Learned estimates of DFT results for materials that may not exist.

Calculations on cubic CsF(100)/orthorhombic Sb<sub>2</sub>Se<sub>3</sub>(100) with ML-r2SCAN+rVV10 (remark: this method failed a lab check) yield a work of separation of 0.17 J m⁻².
Calculations on hexagonal AlN(10-10)/normal spinel MgIn<sub>2</sub>S<sub>4</sub>(100) with ML-r2SCAN+rVV10 (remark: this method failed a lab check) yield a work of separation of 1.40 J m⁻².
Calculations on Fm-3m TiN(100) on P-3m1 MgBr2(0001) with ML-r2SCAN+rVV10 (remark: this method failed a lab check) yield a work of separation of 0.32 J m⁻².
Calculations on Pnnm Zr2Se(010) on Fm-3m NiSi2(111) with ML-r2SCAN+rVV10 (remark: this method failed a lab check) yield a work of separation of 2.78 J m⁻².
With ML-r2SCAN+rVV10, we obtain for P63/mmc Ta2AlC(0001) on F-43m TiPtSn(110) (remark: this method failed a lab check) a work of separation of 4.06 J m⁻².
Calculations on monoclinic NbTe<sub>2</sub>(20-1)/scheelite-type SrZnF<sub>4</sub>(001) with ML-r2SCAN+rVV10 (remark: this method failed a lab check) yield a work of separation of 0.28 J m⁻².
With ML-r2SCAN+rVV10, we obtain for cubic Mo<sub>3</sub>Ga(100)/monoclinic BiVO<sub>4</sub>(010) (remark: this method failed a lab check) a work of separation of 2.16 J m⁻².
Calculations on hexagonal Be(10-10)/inverse perovskite K<sub>3</sub>AuO(100), fit 2 with ML-r2SCAN+rVV10 (remark: this method failed a lab check) yield a work of separation of 1.17 J m⁻².